{"formula": "YMgAlGeO6", "sg": "C2", "case": "copper dopant on a magnesium site", "xc": "ML-r2SCAN with HSE06 band edges", "remark": "further charges may be stable", "(-/0) level relative to the valence band maximum [eV]": 4.0}
{"formula": "Ge2Se3", "sg": "C2/m", "case": "arsenic dopant on a selenium site", "xc": "ML-HSE06 hybrid DFT", "remark": "further charges may be stable", "(-/0) level relative to the valence band maximum [eV]": 1.0}
{"formula": "Ga2O3", "sg": "C2/m", "case": "carbon dopant on an oxygen site", "xc": "ML-r2SCAN with HSE06 band edges", "remark": "further charges may be stable", "(-/0) level relative to the valence band maximum [eV]": 3.5}
{"formula": "SrMg2Bi2", "sg": "P-3m1", "case": "selenium dopant on a bismuth site", "xc": "ML-r2SCAN+rVV10 with HSE06 band edges", "remark": "further charges may be stable", "(-/0) level relative to the valence band maximum [eV]": 1.3}
{"formula": "Ca3BN3", "sg": "P4/mmm", "case": "oxygen dopant on a nitrogen site", "xc": "ML-r2SCAN with HSE06 band edges", "remark": "further charges may be stable", "(-/0) level relative to the valence band maximum [eV]": 1.5}
{"formula": "Bi2O2S", "sg": "R-3m", "case": "antisite sulfur on the bismuth sublattice", "xc": "ML-DD-RSH-CAM", "remark": "further charges may be stable", "(-/0) level relative to the valence band maximum [eV]": 0.9}
{"formula": "Ag2BeSiTe4", "sg": "I-4", "case": "aluminum dopant on a silicon site", "xc": "ML-r2SCAN with HSE06 band edges", "remark": "further charges may be stable", "(-/0) level relative to the valence band maximum [eV]": 0.0}
{"formula": "SiC", "sg": "P63mc", "case": "cobalt dopant on a silicon site", "xc": "ML-r2SCAN with HSE06 band edges", "remark": "further charges may be stable", "(-/0) level relative to the valence band maximum [eV]": 1.7}
{"formula": "BaSc2Si3O10", "sg": "P21/m", "case": "potassium dopant on a barium site", "xc": "ML-HSE06 hybrid DFT", "remark": "further charges may be stable", "(-/0) level relative to the valence band maximum [eV]": 0.7}
{"formula": "Nb3SeBr7", "sg": "P3m1", "case": "vacancy on the niobium sublattice", "xc": "ML-HSE06 hybrid DFT", "remark": "further charges may be stable", "(-/0) level relative to the valence band maximum [eV]": 0.9}
{"formula": "TbAl2O4Br", "sg": "P4/mmm", "case": "Fe on Tb's site", "xc": "ML-HSE06 hybrid DFT", "remark": "further charges may be stable; 4f levels left out", "(-/0) level relative to the valence band maximum [eV]": 2.2}
{"formula": "GaP", "sg": "P63mc", "case": "vacancy on the gallium sublattice", "xc": "ML-r2SCAN with HSE06 band edges", "remark": "further charges may be stable", "(-/0) level relative to the valence band maximum [eV]": 0.5}
{"formula": "PbTi3O7", "sg": "P21/m", "case": "interstitial H", "xc": "ML-DD-RSH-CAM", "remark": "further charges may be stable", "(-/0) level relative to the valence band maximum [eV]": 3.8}
{"formula": "RaAu2O4", "sg": "I41/a", "case": "vacancy on the oxygen sublattice", "xc": "ML-r2SCAN with HSE06 band edges", "remark": "further charges may be stable", "(-/0) level relative to the valence band maximum [eV]": 2.2}
{"formula": "ScNbO4", "sg": "C2/c", "case": "niobium self-interstitial", "xc": "ML-DD-RSH-CAM", "remark": "further charges may be stable", "(-/0) level relative to the valence band maximum [eV]": 4.9}
{"formula": "Pt(TiO3)2", "sg": "P21/c", "case": "carbon dopant on an oxygen site", "xc": "ML-HSE06 hybrid DFT", "remark": "further charges may be stable", "(-/0) level relative to the valence band maximum [eV]": 1.8}
{"formula": "InSb", "sg": "P63mc", "case": "Sn on Sb's site", "xc": "ML-r2SCAN+rVV10 with HSE06 band edges", "remark": "further charges may be stable", "(-/0) level relative to the valence band maximum [eV]": 0.0}
{"formula": "Mg2Cd2TeSe3", "sg": "C2", "case": "copper dopant on a magnesium site", "xc": "ML-DD-RSH-CAM", "remark": "further charges may be stable", "(-/0) level relative to the valence band maximum [eV]": 1.6}
{"formula": "BaGeSO6", "sg": "P312", "case": "antisite germanium on the sulfur sublattice", "xc": "ML-HSE06 hybrid DFT", "remark": "further charges may be stable", "(-/0) level relative to the valence band maximum [eV]": 1.5}
{"formula": "Tl3P11", "sg": "Pbcn", "case": "Tl vacancy", "xc": "ML-HSE06 hybrid DFT", "remark": "further charges may be stable", "(-/0) level relative to the valence band maximum [eV]": 0.1}
{"formula": "Ag3TaSe2S2", "sg": "Cmm2", "case": "vacancy on the sulfur sublattice", "xc": "ML-r2SCAN+rVV10 with HSE06 band edges", "remark": "further charges may be stable", "(-/0) level relative to the valence band maximum [eV]": 2.3}
{"formula": "Ca2ZnO3", "sg": "Cmc21", "case": "Y on Ca's site", "xc": "ML-HSE06 hybrid DFT", "remark": "further charges may be stable", "(-/0) level relative to the valence band maximum [eV]": 4.1}
{"formula": "Cs3Bi2Br9", "sg": "P-3m1", "case": "Pb on Bi's site", "xc": "ML-r2SCAN+rVV10 with HSE06 band edges", "remark": "further charges may be stable", "(-/0) level relative to the valence band maximum [eV]": 1.0}
{"formula": "BaCu2SnS4", "sg": "P3121", "case": "aluminum dopant on a tin site", "xc": "ML-HSE06 hybrid DFT", "remark": "further charges may be stable", "(-/0) level relative to the valence band maximum [eV]": 0.1}